Machine-learning estimates, not calculations

A pair made of Ni on the Ga site and Si on the Ga site (Ni_Ga–Si_Ga) in β-gallium(III) oxide was studied in ML-predicted HSE06 (remark: shallow levels aren't counted), where its transition level above valence band (+1/0) equals 1.15 eV.